Estimates, from a fitted model

Table. ML-estimated c-axis lattice constant [Å].
EuCo1.92Ni0.08As2 (space group I4/mmm): 10.99
tetragonal Al₇AuEu₂ (space group P4mm, No. 99): 9.75
hexagonal Eu₈H₁₅C₃BrO₂₅ (space group P6₃, No. 173): 5.49
trigonal Cs₃Sb₂I₁.₁₈Br₇.₈₂ (space group P3̄m1, No. 164): 10.10
tetragonal ErPt₁₀V₂ (space group I4/mmm, No. 139): 9.67
tetragonal FeCu₂GeO₄ (space group I4̄2m, No. 121): 9.31
SbH8BrN4 (space group P4/nbm): 5.79
hexagonal V₂Sn₀.₆₃P₀.₃₇C (space group P6₃/mmc, No. 194): 15.36
rhombohedral NaCeSe₂ (space group R3̄m, No. 166): 18.41
hexagonal Ti₂.₉₅Hf₀.₀₅GeC₂ (space group P6₃/mmc, No. 194): 18.00
CeGa5Co (space group P4/mmm): 6.61
tetragonal CrTiGe (space group P4/nmm, No. 129): 5.71
CeTiSb (space group I4/mmm): 10.69
C4H10Ni (space group I41md): 8.55
hexagonal Cu₉SbZr₂ (space group P6₃/mmc, No. 194): 6.82
FRuAs (space group P-62m): 6.01